Predictions of a model fitted to DFT for materials that may not exist (not first-principles results).

Ba₂OGa₃Al₄ in P4̄m2, O–Ga antisite pair, charge: 0
functional: ML-r2SCAN meta-GGA
energy to exchange two nearby atoms: 2.07 eV

Ag₂P₃ in C2/m, Si_P defect
functional: ML-r2SCAN with HSE06 band edges
remark: further charges may be stable
transition level above valence band (+1/0): 0.04 eV

SmRh (110)/ZnAl₂Se₄ (100) interface
functional: ML-r2SCAN+rVV10
remark: this method failed a lab check
work of separation: 1.44 J/m²

crystalline PbZn on amorphous ZrO2 with 7 O/nm² between them
functional: ML-r2SCAN meta-GGA
remark: a learned potential made the glass
unrelaxed work of separation: 3.00 J/m²